Machine-learning estimates, not calculations

surrogate r2SCAN+rVV10 gives cubic ZrC(100) on orthorhombic CaSnO$_3$(100) (remark: this method failed a lab check: work of separation) a work of separation of 1.7 J/m².

surrogate r2SCAN+rVV10 predicts that body-centered cubic V(100) on matlockite-type CaHBr(001) (remark: this method failed a lab check: work of separation) has a work of separation of 0.4 J/m².

surrogate r2SCAN+rVV10 gives tetragonal Ca$_4$As$_2$O(101) on rhombohedral KErTe$_2$(10$\bar{1}$1) a work of separation of 1 J/m².

surrogate r2SCAN+rVV10 predicts that orthorhombic SrCO$_3$(001) on orthorhombic LaInO$_3$(110) has a work of separation of 1.1 J/m².

surrogate r2SCAN+rVV10 gives hexagonal YSi$_2$(10$\bar{1}$1) on cubic TaIr$_3$(100) a work of separation of 4.8 J/m².

surrogate r2SCAN+rVV10 predicts that orthorhombic BaCu$_2$S$_2$(001) on cubic Mg$_2$Ge(111) has a work of separation of 1.4 J/m².

surrogate r2SCAN+rVV10 gives tetragonal TaP(101) on trigonal Co$_2$AlSi$_2$(0001) a work of separation of 2.7 J/m².

surrogate r2SCAN+rVV10 gives cubic NbC(100) on monoclinic NbAs$_2$(10$\bar{1}$) a work of separation of 1.1 J/m².

surrogate r2SCAN+rVV10 predicts that cubic CrN(100) on orthorhombic Sr$_3$Sn$_2$O$_7$(100) has a work of separation of 1.2 J/m².

surrogate r2SCAN+rVV10 gives tetragonal RbN$_3$(001) on cubic C(110) a work of separation of 1.1 J/m².

surrogate r2SCAN+rVV10 predicts that tetragonal Fe$_2$B(001) on rhombohedral GeSb$_2$Te$_4$(0001) (remark: this method failed a lab check: work of separation) has a work of separation of 2 J/m².

surrogate r2SCAN+rVV10 gives trigonal GeO$_2$(10$\bar{1}$1) on rhombohedral BaTiF$_6$(01$\bar{1}$2) a work of separation of 1.2 J/m².